Estimated by a model fitted to DFT

Pm-3m RuAl(111) on Pnma PdSi(011) by ML-predicted r2SCAN+rVV10 → interfacial work of separation 5.14 J/m²
R-3m PtCoO2(01-12)/P63/mmc Ti2AlN(10-10) by ML-predicted r2SCAN+rVV10 → interfacial work of separation 2.31 J/m²
Tl(0001) on AlF3(01−12) by ML-predicted r2SCAN+rVV10 (remark: this method failed a lab check: a work of adhesion's change between two substrates) → interfacial work of separation 0.31 J/m²
Fm-3m ZrC(100)/I4/mmm HfH2(101) by ML-predicted r2SCAN+rVV10 → interfacial work of separation 2.16 J/m²
P4/mmm CoPt(100)/P6/mmm NbAu2(11-20) by ML-predicted r2SCAN+rVV10 → interfacial work of separation 4.29 J/m²
I41/amd YSi2(103) on Pnma BaCu2S2(001) by ML-predicted r2SCAN+rVV10 (remark: this method failed a lab check: work of separation) → interfacial work of separation 1.93 J/m²
P63/mmc Ti(10-11)/Im-3m V(110) by ML-predicted r2SCAN+rVV10 → interfacial work of separation 4.55 J/m²
I41/amd Mo2N(101)/I4/mcm Fe2B(211) by ML-predicted r2SCAN+rVV10 → interfacial work of separation 5.1 J/m²
P42/mnm MgF2(101) on R-3m B6O(10-11) by ML-predicted r2SCAN+rVV10 → interfacial work of separation 1.96 J/m²
Pnma BaCu2S2(001)/Pnma BaI2(001) by ML-predicted r2SCAN+rVV10 → interfacial work of separation 0.74 J/m²
R-3c CaCO3(10-14)/Fm-3m Mg2Sn(111) by ML-predicted r2SCAN+rVV10 → interfacial work of separation 0.93 J/m²
P4mm BaTiO3(110)/C2/c BiVO4(11-1) by ML-predicted r2SCAN+rVV10 → interfacial work of separation 0.79 J/m²
P6/mmm MgB2(10-10)/Pmmn RuB2(100) by ML-predicted r2SCAN+rVV10 → interfacial work of separation 3.65 J/m²
Fd-3m YRh2(111)/Cmcm Pd3S(001) by ML-predicted r2SCAN+rVV10 → interfacial work of separation 3.76 J/m²
Cu(111) on ZnF2(100) by ML-predicted r2SCAN+rVV10 (remark: this method has passed no lab check, and failed one on pairs that react) → interfacial work of separation 0.47 J/m²
Fd-3m ScNi2(111)/C2/m Ni3Sn4(001) by ML-predicted r2SCAN+rVV10 → interfacial work of separation 2.98 J/m²